Crystal & Symmetry & Theory & Young modulus [GPa] \\
\hline
tetragonal Sc$_2$NiAl$_4$Si$_2$ & No. 139 & ML-r2SCAN meta-GGA & 175 \\
Mg2Al11 & Pm-3 & ML-r2SCAN meta-GGA & 85 \\
MnIn4SnS8 & R3m & ML-r2SCAN meta-GGA & 61 \\
InSi & Pbca & ML-r2SCAN meta-GGA & 84 \\
hexagonal Dy$_3$P$_2$S & No. 189 & ML-r2SCAN meta-GGA & 159 \\
rhombohedral CsAsF$_6$ & No. 148 & ML-r2SCAN meta-GGA & 15.6 \\
hexagonal Hf$_2$Al$_3$Si$_4$ & No. 194 & ML-DFT (PBEsol) & 169 \\
monoclinic RhSiS & No. 14 & ML-r2SCAN+rVV10 & 237 \\